Formula	Theory	Remark	εs
amorphous V47Ta46Al7 oxide	ML-DFT-r2SCAN	a learned potential made the glass	17.6